Values estimated by a neural network (not simulated directly)

When the zinc–6H-SiC(000-1) interface is calculated with ML-r2SCAN with HSE06 band edges (remark: this method failed a lab check), the φ_Bn is 2.47 eV.
We ran ML-r2SCAN with HSE06 band edges on ZrRh3 on InGaP2(001) (remark: this method failed a lab check) and found that its φ_Bn is 0.76 eV.
We ran ML-r2SCAN with HSE06 band edges on the Fe3Ge–gallium arsenide (110) interface (remark: this method failed a lab check) and found that its φ_Bn is 0.52 eV.
We ran ML-r2SCAN with HSE06 band edges on the nickel diantimonide–silicon(111) interface, with Mo segregation (remark: this method failed a lab check) and found that its φ_Bn is 0.59 eV.